Estimated by a model fitted to DFT

Pbam Y4C5(010) on P-62m Pd2Si(10-10)
functional: ML-estimated r²SCAN+rVV10
work of interfacial separation: 3.31 J/m^2

CuMnAs(001)/cubic CsPbBr3(100) interface
functional: ML-estimated r²SCAN+rVV10
remark: this method failed a lab check: work of separation
work of interfacial separation: 0.91 J/m^2

NaCl(100)/ScPO4(110) interface
functional: ML-estimated r²SCAN+rVV10
work of interfacial separation: 0.31 J/m^2

Fd-3m YRh2(100) on I4/mcm Fe2B(211)
functional: ML-estimated r²SCAN+rVV10
work of interfacial separation: 3.44 J/m^2

Pd3S(110)/PdHg(111) interface
functional: ML-estimated r²SCAN+rVV10
work of interfacial separation: 2.71 J/m^2

CdSiAs2(110)/RbDyO2(10-11) interface
functional: ML-estimated r²SCAN+rVV10
work of interfacial separation: 0.85 J/m^2

Ta(110) deposited on Ti-ended Ti3SiC2(0001) (312 MAX structure)
functional: ML-estimated r²SCAN+rVV10
remark: this method has passed no lab check, and failed one on pairs that react
work of separation (WoS): 4.7 J/m^2

Ti5Se4(110)/Ag3AsS4(110) interface
functional: ML-estimated r²SCAN+rVV10
remark: this method failed a lab check: work of separation
work of interfacial separation: 1.02 J/m^2